ML estimates for known or invented materials

Ba2OTe (001) (P4/nmm) covered by KI (110) (Fm-3m)
functional: ML-r²SCAN+rVV10
remark: this method failed a lab check
interfacial work of separation: 0.28 J/m^2

SnSb12O20 (space group I23), (100) facet
functional: ML-r²SCAN
surface energy: 0.36 J/m^2

CeTi3C2N2 (space group R-3m)
functional: ML-r²SCAN
K_0: 235 GPa

NdZr2Ir9 (space group R-3m), (02-21) facet
functional: ML-r²SCAN
surface energy: 2.28 J/m^2

Rb3K3TeCl8 (space group R-3m)
functional: ML-r²SCAN+rVV10
conduction-band effective mass: 1.26 mₑ

Al0.6875Ga0.3125As0.125P0.875/GaAs on AlAs0.0625P0.9375(001)
functional: ML-HSE06+SOC
remark: this method failed a lab check
valence band offset (Al0.6875Ga0.3125As0.125P0.875 relative to GaAs): -1.01 eV

AuIn2 (111)/1L-GaS contact
functional: ML-r²SCAN+rVV10 with HSE06 band edges
remark: this method failed a lab check
Φ_Bn: 0.60 eV

amorphous B50Y43Cu7 oxide
functional: ML-r²SCAN+rVV10
remark: a learned potential made the glass
density: 4.03 g/cm³

Lu5Ru2O12 (space group C2/m)
functional: ML-r²SCAN
mean linear CTE at 300 K: 6.1 ppm/K

BaNb7O9 (001) (P4/mmm)/BN (0001) (P63/mmc) interface
functional: ML-r²SCAN+rVV10 with HSE06 band edges
remark: this method failed a lab check
Φ_Bn: 1.61 eV

Ag host with Mg solute at T = 550 K
functional: ML-r²SCAN
ΔG_seg at grain boundaries: -0.14 eV

VOTe2 in bilayer form
functional: ML-r²SCAN+rVV10
remark: this method failed a lab check
work of adhesion: 0.372 J/m^2

monolayer WSe2 on Ru(10-11)
functional: ML-r²SCAN+rVV10
unrelaxed work of separation W_sep: 1.33 J/m^2

Li2W2O7 (space group P-1), interstitial hydrogen atom
functional: ML-DD-RSH-CAM
remark: further charges may be stable
(0/1−) defect level above the top of the valence band: 6.10 eV

CdZn3 (space group I41/a), (114) facet
functional: ML-r²SCAN+rVV10
surface energy: 0.80 J/m^2

LiMg3Ge7P6Cl9 (space group P-3)
functional: ML-r²SCAN+rVV10
hole effective mass: 0.82 mₑ